Estimates from a network trained on simulations (not first-principles results)

monoclinic Ga2NPt (#12) | ML-r2SCAN | predicted energy band gap 0.00 eV
monoclinic Cr4LaO12Y3 (#6), neutral missing oxygen atom (V_{O}), O-rich | ML-r²SCAN+U | defect formation enthalpy ΔHf 5.85 eV
orthorhombic Cu2O4Ti (#74) | ML-r²SCAN+U | effective mass of electrons 1.83 m_0
monoclinic C7H10O5 (#4) | ML-r²SCAN+rVV10 | effective mass of electrons 7.5 m_0
monoclinic zinc phosphorus triselenide (#12) | ML-GW (G0W0 from r²SCAN) | predicted energy band gap 2.47 eV
Li2CO3(001)–Nb(110) interface | ML-r²SCAN+rVV10 with HSE06 band edges | n-type Schottky barrier height 2.72 eV
NaAuNpCl6 (Amm2) | ML-r²SCAN+rVV10 | effective mass of electrons 20.3 m_0
Al0.5Ga0.5As/In0.25Al0.3125Ga0.4375As0.75P0.25 interface, coherently strained to (110)-oriented In0.25Ga0.75As | ML-HSE06+SOC (remark: this method failed a lab check) | conduction band offset (In0.25Al0.3125Ga0.4375As0.75P0.25 relative to Al0.5Ga0.5As) -0.18 eV
amorphous Ni47Si53 | ML-r2SCAN (remark: a learned potential made the glass; the modulus is about 15% above a fully relaxed glass's) | modulus of elasticity 151 GPa
amorphous Al0.55Zr0.32Y0.13O1.66 | ML-r²SCAN+rVV10 (remark: a learned potential made the glass) | modulus of elasticity 139 GPa
tetragonal tin (#141), dilute Ga impurity | ML-r2SCAN | E_sol relative to the pure solute element 0.26 eV
Gd2Mg2O5 (Cmcm) | ML-r2SCAN | hole effective mass mh* 1.79 m_0
hexagonal vanadium (#194), dilute substitutional oxygen impurity (O_{V}) | ML-r²SCAN+rVV10 | E_sol relative to the pure solute element -0.51 eV
monoclinic Mg3Mn3O8 (#12) | ML-HSE06 | high-frequency dielectric constant ε∞ 4.26
Pm-3m SrTl(110) on P-1 Te3SeO8(001) | ML-r²SCAN+rVV10 with HSE06 band edges (remark: this method failed a lab check) | n-type Schottky barrier height 0.77 eV
La2SiO4S (Pbcm), (010) surface, from the bulk band edges | ML-HSE06 | VBM depth below vacuum 5.80 eV